Estimated by a model fitted to DFT

{"compound": "hexagonal AuSn(10-10)/tetragonal Zr3Si(100) interface", "method": "ML-r2SCAN+rVV10", "interface separation energy [J/m²]": 2.87}
{"compound": "Fm-3m KH(100) on P-4m2 AlGaAs2(100) [zincblende (110)]", "method": "ML-r2SCAN+rVV10", "interface separation energy [J/m²]": 0.44}